Estimates, from a fitted model

Columns: ML-estimated heat of formation [eV/at.]; ML-estimated rigidity modulus [gigapascals]; ML-estimated volume per atom [Å^3]; ML-estimated Debye characteristic temperature [K]; ML-estimated point of fusion [kelvin]
Ag2SiSe3: -0.34 13 24.0 178 934
Zn2O3: -1.26 50 10.66 451 1331
Ga2(SO4)3(H2O)9: -1.34 15 9.20 384 552
Zn2TiH2O5: -2.00 30 10.94 398 1163
Se3Rh2: -0.46 56 17.83 302 1376
Ni0.44Mg0.56O: -2.27 110 9.27 728 2416
TmV2Te3S: -1.04 32 23.3 224 1516
BeSnF4: -2.88 15 14.02 253 600
Ga2P3: -0.41 48 19.51 402 1204
Cs2MgF4 [Pnma]: -3.38 14 19.79 230 952
HgIH: -0.12 5.2 27.9 92.5 348
PtIn [P63/mmc]: -0.57 47 19.50 230 1530
Na3WBrO3: -2.02 19 17.84 256 1157
PtIn6: -0.27 20 23.8 171 636
MgH2F2O: -2.45 33 8.98 552 811
HfO3Zn: -3.00 80 11.45 442 2043